Estimated by a model fitted to DFT

| compound | method | remark | work of separation [J/m²] |
|---|---|---|---|
| MgTiO3 (01-12)/GdTaO4 (001) interface | surrogate r²SCAN+rVV10 | - | 2.47 |
| Ag (100)/KNdTe2 (10-11) interface | surrogate r²SCAN+rVV10 | this method failed a lab check: work of separation | 0.63 |
| Rh (111)/Hf5Ge3 (0001) interface | surrogate r²SCAN+rVV10 | - | 4.52 |
| Ru(0001) on LaB6(111) (calcium hexaboride structure) | surrogate r²SCAN+rVV10 | this method has passed no lab check, and failed one on pairs that react | 3.16 |
| Pm-3m SrMg(110) on P4/nmm AgLaOS(102) | surrogate r²SCAN+rVV10 | this method failed a lab check: work of separation | 1.3 |
| BaMoO3 (111)/YSi (010) interface | surrogate r²SCAN+rVV10 | - | 1.64 |
| P42/mnm CoGa3(001) on Fm-3m NaCl(100) | surrogate r²SCAN+rVV10 | this method failed a lab check: work of separation | 0.32 |
| Ir3Si4 (100)/ThRh3 (100) interface | surrogate r²SCAN+rVV10 | - | 5.44 |
| Ni3S2 (10-11)/Au (110) interface | surrogate r²SCAN+rVV10 | - | 1.55 |
| IrO2 (101)/NiSb (0001) interface | surrogate r²SCAN+rVV10 | - | 2.72 |
| Bi2Ir2O7 (100)/TiSi2 (010) [Cmcm] interface | surrogate r²SCAN+rVV10 | - | 3.06 |
| Im-3m Na(110) on Cmcm Gd3NbO7(111) | surrogate r²SCAN+rVV10 | this method failed a lab check: work of separation | 1.16 |
| Nb(110) on PbF2(111) (fluorite structure) | surrogate r²SCAN+rVV10 | this method failed a lab check: a work of adhesion's change between two substrates | 1.47 |
| ZrB2 (10-11)/La2GeI2 (0001) interface | surrogate r²SCAN+rVV10 | this method failed a lab check: work of separation | 0.51 |
| W2B (211)/monoclinic HfO2 (111) interface | surrogate r²SCAN+rVV10 | this method failed a lab check: work of separation | 1.85 |
| TmAu (111)/Sc2Te3 (001) interface | surrogate r²SCAN+rVV10 | this method failed a lab check: work of separation | 1.47 |